Approximate values from a learned model for known or invented materials (not first-principles results):

Task: estimate the ML-r2SCAN+U result for TaNb2Cr2NiO15 (Pbcm, No. 57).
Answer: saturation magnetic polarisation J_s 0.022 T

Task: estimate the ML-r2SCAN meta-GGA result for W3Co4Si5 (Pmm2, No. 25).
Answer: saturation magnetic polarisation J_s 0.015 T

Q: What does ML-r2SCAN+U give for Lu2Ni2O5 (Pnnm, No. 58)?
A: The saturation magnetic polarisation J_s is 0.001 T.

Q: What does ML-r2SCAN+rVV10 give for BaCe2Si2O8 (Cc)?
A: The saturation magnetic polarisation J_s is 0.112 T.

Task: estimate the ML-r2SCAN+rVV10 result for K2Pu3Te6 (C2/m, No. 12).
Answer: saturation magnetic polarisation J_s 0.403 T

Task: estimate the ML-r2SCAN meta-GGA result for Ti6MnAg (R-3m, No. 166).
Answer: saturation magnetic polarisation J_s 0.019 T

Q: What does ML-r2SCAN meta-GGA give for Ga2Cu2Sn3As2O6 (R3m, No. 160)?
A: The saturation magnetic polarisation J_s is 0.012 T.

Task: estimate the ML-r2SCAN+U result for Cr2Sn3O12 (Pbcn, No. 60).
Answer: saturation magnetic polarisation J_s 0.002 T